Properties predicted by machine learning for materials that may not exist (not calculations)

We ran ML-r²SCAN on Nb2Bi4O11 (P-1) and found that its cohesive energy is 5.16 eV/atom.
When Ti8Mo3Ni5 (Pm-3m) is calculated with ML-r²SCAN, the cohesive energy is 5.20 eV/atom.
When C14H28N4O18S2P2 (P-1) is calculated with ML-r²SCAN+rVV10, the cohesive energy is 4.53 eV/atom.
When K2BeSiS4 (C2) is calculated with ML-r²SCAN, the cohesive energy is 4.00 eV/atom.
When HfMoC2 (R3m) is calculated with ML-r²SCAN, the cohesive energy is 7.40 eV/atom.
We ran ML-r²SCAN+rVV10 on Li5Zr3H6 (R-3m) and found that its cohesive energy is 3.29 eV/atom.
When Sr8Bi2Ge (C2/m) is calculated with ML-r²SCAN, the cohesive energy is 2.66 eV/atom.
When Hf4BIrS2 (P2/m) is calculated with ML-r²SCAN, the cohesive energy is 6.84 eV/atom.
We ran ML-r²SCAN+rVV10 on Sr2Al3As6 (Pnma) and found that its cohesive energy is 3.83 eV/atom.
We ran ML-r²SCAN+rVV10 on Cd(H2PO4)2·2H2O (P21/c) and found that its cohesive energy is 4.27 eV/atom.
When Ga6W11Te5Li6S17 (P3) is calculated with ML-r²SCAN+rVV10, the cohesive energy is 4.97 eV/atom.
When Mn4Al2Cu2Ag (P1) is calculated with ML-r²SCAN, the cohesive energy is 3.50 eV/atom.
We ran ML-r²SCAN on BaMg6Cu2 (C2/m) and found that its cohesive energy is 2.23 eV/atom.
We ran ML-r²SCAN on Sc4UO5 (P-1) and found that its cohesive energy is 6.71 eV/atom.
We ran ML-r²SCAN on PdAgZn14 (P4/mmm) and found that its cohesive energy is 1.80 eV/atom.
We ran ML-r²SCAN on Si3Al4Zn (P4/mmm) and found that its cohesive energy is 3.54 eV/atom.
We ran ML-r²SCAN on Hf2AlS (R-3m) and found that its cohesive energy is 5.69 eV/atom.
We ran ML-r²SCAN on Ni4GaS (C2/m) and found that its cohesive energy is 4.33 eV/atom.
When PaIr (Pm-3m) is calculated with ML-r²SCAN, the cohesive energy is 7.41 eV/atom.
We ran ML-r²SCAN on Y15Mg2Ag25Rh6 (C2) and found that its cohesive energy is 3.95 eV/atom.
We ran ML-r²SCAN on Ni5Bi (Cmmm) and found that its cohesive energy is 4.14 eV/atom.
When AgCa2IrO4 (P-3m1) is calculated with ML-r²SCAN, the cohesive energy is 5.07 eV/atom.
We ran ML-r²SCAN+rVV10 on Ac2SnSe5 (C2/c) and found that its cohesive energy is 4.78 eV/atom.
We ran ML-r²SCAN on Ti35Sn (P-6m2) and found that its cohesive energy is 4.68 eV/atom.
We ran ML-r²SCAN on RuAuIn (P63mc) and found that its cohesive energy is 3.99 eV/atom.
We ran ML-r²SCAN on DyNiO3 (Pbcm) and found that its cohesive energy is 6.00 eV/atom.
When thorium monosulfide (Fm-3m) is calculated with ML-r²SCAN+rVV10, the cohesive energy is 6.72 eV/atom.
We ran ML-r²SCAN on Ga2CuB3 (P-3m1) and found that its cohesive energy is 4.58 eV/atom.
We ran ML-r²SCAN on CuZnNi6 (P4/mmm) and found that its cohesive energy is 4.17 eV/atom.
We ran ML-r²SCAN on CsBeGa3SnP5 (R3) and found that its cohesive energy is 3.44 eV/atom.
We ran ML-r²SCAN+rVV10 on LaInSeS2 (Pnma) and found that its cohesive energy is 4.78 eV/atom.
When Ba2GaAg3 (Fmmm) is calculated with ML-r²SCAN, the cohesive energy is 2.84 eV/atom.